At the ML-r2SCAN+rVV10 with HSE06 band edges level, the As2O5 (100)/Al5C3N (0001) interface shows a valence band offset (As2O5 relative to Al5C3N) of -3.08 eV.

At the ML-r2SCAN+rVV10 level, amorphous In41Sn33Ga26 oxide (remark: a learned potential made the glass) shows a density ρ of 6.44 g/cc.

At the ML-DFT (r2SCAN) level, GaV4S8 in F-43m shows an ωp of 0.72 eV.

At the ML-DD-r2SCANH with spin-orbit coupling level, Cl2F12Sr7 in P-6, hexagonal shows an estimated band gap Eg of 10.42 eV.

At the ML-r2SCAN with HSE06's shift level, amorphous 41.9WO3·38.3HfO2·10.2Nb2O5·9.6Bi2O3 (remark: a learned potential made the glass; this method failed a lab check) shows an estimated Eg (Tauc) of 4.02 eV.

At the ML-DFT (r2SCAN) level, a dilute Al dopant in fcc Rh shows a solution enthalpy referenced to the pure solute element of -2.01 eV.

At the ML-hybrid DFT (HSE06) level, RhS8Zr4 in R-3m, rhombohedral shows an estimated band gap Eg of 0.00 eV.

According to ML-DFT (r2SCAN), amorphous 92Y2O3·5Al2O3·3La2O3 (remark: a learned potential made the glass) has an εs of 18.1.

At the ML-r2SCAN+rVV10 level, the Ta2Se–1L-SnS interface shows an unrelaxed W_sep of 0.34 J m-2.

According to ML-r2SCAN+rVV10, Ca2Mg3H30C10O30 in P1, triclinic has a modulus of rigidity of 14.6 GPa.

According to ML-hybrid DFT (HSE06), B6BeMgNa2O12 in P2/c, monoclinic has a formation energy from the elements of -2.56 eV/atom.

At the ML-r2SCANh level, O4SrTe in Cmc21, orthorhombic (remark: without LO-TO splitting) shows a highest optical phonon frequency at Γ of 822 cm-1.

According to ML-DFT (r2SCAN), amorphous SiO2/HfO2 with an oxide layer of 75% U and 25% Ta (remark: a learned potential made the glass; this method failed a lab check; the HfO2 is largely crystalline) has a change in threshold voltage of -0.260 V.

According to ML-DFT (r2SCAN), WNi4 on F-terminated diamond(111) has an interface energy per unit area of -3.05 J m-2.

According to ML-DFT (r2SCAN), Al3MgN5Sn in C2221, orthorhombic has a directionally averaged lattice thermal conductivity κl at room temperature for a monoisotopic composition (Peierls–Boltzmann equation, r2SCAN) of 65 W/(m K).

According to ML-DFT (r2SCAN), Ba2S3Sb in Immm, orthorhombic has a B0 of 42.5 GPa.

At the ML-r2SCAN with HSE06 band edges level, the AlN (0001)–PdSi interface (remark: this method failed a lab check) shows an electron Schottky barrier of 2.72 eV.

According to ML-DFT (r2SCAN), HoNbO6Sr2 in P3m1, trigonal has a formation energy from the elements of -3.36 eV/atom.

At the ML-DFT (r2SCAN) level, Ba3CuO6Pt in C2/c, monoclinic shows a valence-band hole effective mass of 6.0 m_0.

At the ML-r2SCAN with hybrid band edges level, a Ho0.8Sc0.2S1.5 gate dielectric on Ge (remark: a learned potential made the glass; this method failed a lab check; 4f levels left out) shows a conduction band discontinuity (Ho0.8Sc0.2S1.5 minus Ge) of 1.68 eV.

According to ML-r2SCAN+U, a V_Fe^{0} center in Ba3CaFe6La2O16 in P4mm, tetragonal (Fe-rich growth conditions) has a defect formation energy of 5.33 eV.

At the ML-DD-RSH-CAM level, a N_Te center in Te in P3121, trigonal (remark: further charges may be stable) shows a transition level ε(0/−1) measured from the VBM of 0.00 eV.

At the ML model of a dielectric-dependent hybrid+SOC level, the β-Al1.5In0.5O3/β-Al1.5Ga0.5O3 heterojunction on β-Al1.25In0.5Ga0.25O3(010) (remark: this method failed a lab check) shows a valence band offset (β-Al1.5In0.5O3 relative to β-Al1.5Ga0.5O3) of -0.12 eV.

At the ML-DD-RSH-CAM level, Se on Cd's site in Cd3MgSe4 in P-43m (remark: further charges may be stable) shows a transition level ε(+1/0) measured from the VBM of 0.94 eV.